Predictions of a model fitted to DFT for possibly hypothetical materials (not simulated directly).

At the ML-HSE06 + SOC level, the SiGe (59.375% Ge)/Ge interface (substrate: GaAs(001)) (remark: this method failed a lab check) shows an electron barrier from the first layer into the second of 0.19 eV.
At the ML-DFT (r2SCAN) level, Mg2TaB4 in R-3m shows a formation energy of -0.44 eV/atom.
At the ML-DFT (r2SCAN) level, Pb6IrO12 in R-3 shows a formation energy of -1.01 eV/atom.
At the ML-DD-r²SCANH with spin-orbit coupling level, Lu6ScIn5O18 in Cm shows a predicted band gap of 4.61 eV.
At the ML model of a dielectric-dependent hybrid + SOC level, the SrSn0.25Ti0.75O3/YInO3 interface (substrate: AgTaO3(001)) (remark: this method failed a lab check) shows an electron barrier from the first layer into the second of 1.32 eV.
According to ML-DFT (r2SCAN), crystalline LuBaN2/a-HfO2 (remark: a learned potential made the glass; this method failed a lab check) has an effective work function of 3.63 eV.
According to ML-r²SCAN with HSE06 band edges, substitutional carbon on the phosphorus site in MgP2 in P4_32_12 (remark: further charges may be stable) has a transition level above valence band (0/-1) of 1.02 eV.
According to ML-r²SCAN+rVV10, a Zr6VCl11(010) slab in P-1 has an ionization potential of 4.21 eV.